Estimates for ideal, clean interfaces

Compound, Theory, Remark, Work of separation [J/m²]
Fm-3m Rh(100) on Pnma Sr2Si(001), surrogate r²SCAN+rVV10, this method failed a lab check: work of separation, 3.02
film of Na(110) on PdCoO2(01-12), surrogate r²SCAN+rVV10, -, 1.51
film of AgAlTe2(101) on CuNbO3(110), surrogate r²SCAN+rVV10, -, 0.95
Pnma IrSi(010) on I4/mcm Fe2B(101), surrogate r²SCAN+rVV10, -, 3.82
film of RuAl(100) on UO2F2(0001), surrogate r²SCAN+rVV10, this method failed a lab check: work of separation, 1.39
film of FeP2(001) on BeS(110), surrogate r²SCAN+rVV10, -, 1.08
Ce(111) on NaTaO3(001) (orthorhombic perovskite structure), surrogate r²SCAN+rVV10, this method failed a lab check: a work of adhesion's change between two substrates, 1.82
film of Ge2Sb2Te5(0001) on AlO2H(100), surrogate r²SCAN+rVV10, -, 0.23
Fm-3m NiO(100) on I4/mcm RbN3(112), surrogate r²SCAN+rVV10, -, 0.69
film of ZrW2(110) on Th(110), surrogate r²SCAN+rVV10, -, 3.74
film of Ti2GaN(0001) on Fe(111), surrogate r²SCAN+rVV10, -, 4.45
film of Ti(10-11) on Ge(111), surrogate r²SCAN+rVV10, this method failed a lab check: work of separation, 2.95
film of RbErS2(0001) on Ba3In2O6(001), surrogate r²SCAN+rVV10, -, 0.28
film of GaS(0001) on Ag2BaGeS4(110), surrogate r²SCAN+rVV10, -, 0.35
Au(111)–ZnF2(100) interface, surrogate r²SCAN+rVV10, "this method has passed no lab check, and failed one on pairs that react", 0.39
film of V(110) on Th2N2Te(102), surrogate r²SCAN+rVV10, this method failed a lab check: work of separation, 1.95
film of hexagonal La(0001) on TbHg(110), surrogate r²SCAN+rVV10, -, 2.1
Be(0001)–CaZrO3(001) interface, surrogate r²SCAN+rVV10, this method failed a lab check: a work of adhesion's change between two substrates, 1.24
film of ScF3(110) on orthorhombic CaSnO3(100), surrogate r²SCAN+rVV10, -, 2.46
film of Os(0001) on TaB(111), surrogate r²SCAN+rVV10, -, 5.55
film of Mg3NF3(100) on Ba3In2O6(001), surrogate r²SCAN+rVV10, -, 2.07
film of TmIn3(100) on TiSi(001), surrogate r²SCAN+rVV10, -, 2.18
film of HoTl(110) on RbSmO2(0001), surrogate r²SCAN+rVV10, this method failed a lab check: work of separation, 0.39
film of ThSe2(101) on InPS4(100), surrogate r²SCAN+rVV10, -, 0.42
film of NdCd(100) on SrCuAs(10-10), surrogate r²SCAN+rVV10, this method failed a lab check: work of separation, 1.53
film of TiGe2(001) on MgB2(10-11), surrogate r²SCAN+rVV10, -, 2.42
P-4m2 CdZnTe2(100) [zincblende (110)] on Cc Cu2SnS3(010), surrogate r²SCAN+rVV10, -, 0.46
film of TiC(100) on B6As(0001), surrogate r²SCAN+rVV10, this method failed a lab check: work of separation, 2.72
film of Pd3Sn(110) on In6S7(100), surrogate r²SCAN+rVV10, this method failed a lab check: work of separation, 1.78
film of Pd2Ge(11-21) on TiSb2(110), surrogate r²SCAN+rVV10, -, 2.22
film of Ag3PS4(100) on trigonal SiO2(10-11), surrogate r²SCAN+rVV10, -, 0.95
film of NaCl(100) on OsAl2(001), surrogate r²SCAN+rVV10, -, 0.33